Estimates, from a fitted model

ML-estimated fundamental gap [eV]
AgSn$_{0.23}$Sb$_{0.77}$Se$_{2}$ = 0.76
CdCu3(SBr2)2 = 2.2
Li0.95Zn0.05Ge1.94Ga0.06N3 = 3.8
Bi$_{4}$Br$_{0.8}$I$_{0.2}$Cl$_{3}$O$_{4}$ = 2.8
GaSbSe$_{4}$Tl$_{2}$ = 1.4
Zn$_{0.47}$Mn$_{0.53}$SiN$_{2}$ = 3.8
KV$_{3.7}$Ta$_{0.3}$Ag$_{11}$O$_{16}$ = 2.1
AgNiSe$_{3}$V (#19) = 0.40
BiP$_{0.25}$As$_{0.75}$O$_{4}$ = 3.5
CsEuGdSe$_{3}$ = 2.1
Al$_{0.62}$In$_{0.38}$P = 2.3
O5PdPr2Sr = 2.4
Ga1.91Ag0.09S2.9 = 2.8
Ce$_{20}$Cl$_{4}$O$_{63}$W$_{12}$ = 2.4
CsIn$_{5}$Mg$_{4}$O$_{12}$ = 3.6
Gd$_{0.79}$Sc$_{1.21}$Se$_{3}$ = 1.2
Hg3PS4Br (P63mc) = 2.6
Sn$_{0.2}$Pb$_{0.8}$O = 2.0
Sr$_{0.99}$La$_{0.01}$IrO$_{3}$ = 0.44
CaCu$_{1.11}$Ni$_{1.89}$Ti$_{4}$O$_{12}$ = 1.8
Rb$_{3}$Bi$_{1.35}$P$_{0.65}$Br$_{9}$ = 2.3
ClLi$_{2}$O$_{2}$Yb = 4.1
Au$_{0.645}$Al$_{0.615}$Ge$_{0.304}$Sn$_{0.076}$S$_{2}$ = 2.4
Sb$_{2}$Ru$_{0.9}$Rh$_{0.1}$ = 0.34